Machine-learning estimates, not calculations

Q: What does estimated HSE06 give for the Mo-P pair (Mo_Ga–P_O) in beta-Ga₂O₃ (C2/m)?
A: The binding energy (positive if they attract) (Mo_Ga(+2) + P_O(+3) → Mo_Ga–P_O(+5)) is -1.24 eV.